Surrogate-model predictions

estimated r²SCAN+rVV10 run on Fe(111) [Im-3m]/TiSi2(021) [Cmcm] interface finished: work of separation = 4.4 J/m²
estimated r²SCAN+rVV10 run on P-3m1 Ni2In3(01-11) on Im-3m K(110) finished: work of separation = 1 J/m²
estimated r²SCAN+rVV10 run on Ti(0001) [P6_3/mmc]/K3Bi(0001) [P6_3/mmc] interface (remark: this method failed a lab check: work of separation) finished: work of separation = 1 J/m²
estimated r²SCAN+rVV10 run on ScB2(11-20) [P6/mmm]/YB12(100) [Fm-3m] interface finished: work of separation = 4.5 J/m²
estimated r²SCAN+rVV10 run on CaO(100) [Fm-3m]/Rb2PtS2(013) [Immm] interface finished: work of separation = 0.6 J/m²
estimated r²SCAN+rVV10 run on Cu3NbS4(110) [P-43m]/ZnSnF6(01-12) [R-3] interface finished: work of separation = 0.5 J/m²
estimated r²SCAN+rVV10 run on Fm-3m YP(100) on P63/mmc Cr2AlC(0001) finished: work of separation = 2.9 J/m²
estimated r²SCAN+rVV10 run on P4/mbm Ta3B2(110) on P21/c LaTaO4(001) (remark: this method failed a lab check: work of separation) finished: work of separation = 2 J/m²
estimated r²SCAN+rVV10 run on PtTe(0001) [R-3m]/HfTe5(010) [Cmcm] interface finished: work of separation = 0.3 J/m²
estimated r²SCAN+rVV10 run on Pd3S(001) [Cmcm]/NbC(100) [Fm-3m] interface finished: work of separation = 2 J/m²
estimated r²SCAN+rVV10 run on Ag2F(10-10) [P-3m1]/ZrRh3(110) [Pm-3m] interface finished: work of separation = 3.1 J/m²
estimated r²SCAN+rVV10 run on Fm-3m Co2MnAl(111) on Pbcn Mo2C(101) finished: work of separation = 4.9 J/m²
estimated r²SCAN+rVV10 run on LuPd(111) [Pm-3m]/Pt(100) [Fm-3m] interface finished: work of separation = 4.7 J/m²
estimated r²SCAN+rVV10 run on P63/mmc Ti3SiC2(0001) on I4/mmm Hf3Te2(001) finished: work of separation = 2.3 J/m²
estimated r²SCAN+rVV10 run on R-3m NaHF2(01-12) on Fm-3m MgSe(100) finished: work of separation = 0.4 J/m²
estimated r²SCAN+rVV10 run on ZrGe2(001) [Cmcm]/InF3(10-14) [R-3c] interface (remark: this method failed a lab check: work of separation) finished: work of separation = 1.5 J/m²